Estimated by a model fitted to DFT

We ran ML-r2SCAN+rVV10 on Fm-3m Fe3Al(100) on Pca21 PtGeSe(010) (remark: this method failed a lab check: work of separation) and found that its work of separation is 2.37 J/m².
When Fm-3m Au(100) on P42/mnm SnO2(101) is calculated with ML-r2SCAN+rVV10 (remark: this method failed a lab check: work of separation), the work of separation is 1.17 J/m².
We ran ML-r2SCAN+rVV10 on Pm-3m LuPd(100) on Pm-3n V3Si(100) and found that its work of separation is 3.63 J/m².
When Fm-3m Cs₂PtCl₆ (111) covered by C2/m CoGe (100) is calculated with ML-r2SCAN+rVV10 (remark: this method failed a lab check: work of separation), the work of separation is 0.42 J/m².
We ran ML-r2SCAN+rVV10 on Fm-3m Ni (111) covered by Fm-3m ThSe (100) and found that its work of separation is 2.97 J/m².
When Im-3m Ra(110) on F-43m BN(110) is calculated with ML-r2SCAN+rVV10 (remark: this method failed a lab check: work of separation), the work of separation is 1.2 J/m².
We ran ML-r2SCAN+rVV10 on I-42d CuAlS₂ (101) covered by P6₃/mmc Co (0001) (remark: this method failed a lab check: work of separation) and found that its work of separation is 1.58 J/m².
When Im-3m V (110) covered by I4/mmm ZrAl₃ (001) is calculated with ML-r2SCAN+rVV10, the work of separation is 4.01 J/m².